Estimates from a network trained on simulations for possibly hypothetical materials (not simulated directly):

Compound & Theory & Remark & Result \\
\hline
interface of Al$_{0.8125}$Ga$_{0.1875}$As$_{0.0625}$Sb$_{0.9375}$ with InAlAs (In fraction 0.6875), strained to GaSb (001) & ML-HSE06 + SOC & this method failed a lab check & conduction-band edge of In$_{0.6875}$Al$_{0.3125}$As above that of Al$_{0.8125}$Ga$_{0.1875}$As$_{0.0625}$Sb$_{0.9375}$ -1.01 eV \\
GaAs0.6875Sb0.3125/GaN on In0.3125Al0.6875P(001) & ML-HSE06 + SOC & this method failed a lab check & conduction-band edge of GaN above that of GaAs$_{0.6875}$Sb$_{0.3125}$ -0.03 eV \\
interface of HgCdTe (Hg fraction 0.5) with AlSb, strained to CdTe (001) & ML-HSE06 + SOC & this method failed a lab check & conduction-band edge of AlSb above that of Hg$_{0.5}$Cd$_{0.5}$Te 0.85 eV \\
interface of InGaAs (In fraction 0.875) with InAlAs (In fraction 0.75), strained to GaAs (110) & ML-HSE06 + SOC & this method failed a lab check & conduction-band edge of In$_{0.75}$Al$_{0.25}$As above that of In$_{0.875}$Ga$_{0.125}$As 0.30 eV \\
Si0.53125Ge0.34375Sn0.125/Si0.75Ge0.25 on Si0.75Ge0.25(110) & ML-HSE06 + SOC & this method failed a lab check & conduction-band edge of Si$_{0.75}$Ge$_{0.25}$ above that of Si$_{0.53125}$Ge$_{0.34375}$Sn$_{0.125}$ 0.15 eV \\
interface of AlGaP (Al fraction 0.75) with In$_{0.5}$Al$_{0.25}$Ga$_{0.25}$P, strained to GaP (001) & ML-HSE06 + SOC & this method failed a lab check & conduction-band edge of In$_{0.5}$Al$_{0.25}$Ga$_{0.25}$P above that of Al$_{0.75}$Ga$_{0.25}$P 0.17 eV \\
Al0.8125Ga0.1875As/Al0.5Ga0.5As0.5Sb0.5 on In0.6875Al0.3125P(001) & ML-HSE06 + SOC & this method failed a lab check & conduction-band edge of Al$_{0.5}$Ga$_{0.5}$As$_{0.5}$Sb$_{0.5}$ above that of Al$_{0.8125}$Ga$_{0.1875}$As 0.25 eV \\
interface of InGaAs (In fraction 0.625) with InAlAs (In fraction 0.6875), strained to InP (110) & ML-HSE06 + SOC & this method failed a lab check & conduction-band edge of In$_{0.6875}$Al$_{0.3125}$As above that of In$_{0.625}$Ga$_{0.375}$As 0.35 eV \\
interface of InP with In$_{0.8125}$Al$_{0.1875}$As$_{0.125}$P$_{0.5625}$Sb$_{0.3125}$, strained to InP (001) & ML-HSE06 + SOC & this method failed a lab check & conduction-band edge of In$_{0.8125}$Al$_{0.1875}$As$_{0.125}$P$_{0.5625}$Sb$_{0.3125}$ above that of InP 0.15 eV \\
interface of GaAs with InGaP (In fraction 0.6875), strained to InP (001) & ML-HSE06 + SOC & this method failed a lab check & conduction-band edge of In$_{0.6875}$Ga$_{0.3125}$P above that of GaAs 0.16 eV \\
interface of AlGaN (Al fraction 0.1875) with In$_{0.0625}$Al$_{0.625}$Ga$_{0.3125}$N, strained to Al$_{0.8125}$Ga$_{0.1875}$N (0001) & ML-HSE06 + SOC & this method failed a lab check & conduction-band edge of In$_{0.0625}$Al$_{0.625}$Ga$_{0.3125}$N above that of Al$_{0.1875}$Ga$_{0.8125}$N 0.28 eV \\
interface of In$_{0.5}$Al$_{0.5}$As$_{0.75}$Sb$_{0.25}$ with AlGaSb (Al fraction 0.625), strained to InAs (110) & ML-HSE06 + SOC & this method failed a lab check & conduction-band edge of Al$_{0.625}$Ga$_{0.375}$Sb above that of In$_{0.5}$Al$_{0.5}$As$_{0.75}$Sb$_{0.25}$ 0.73 eV \\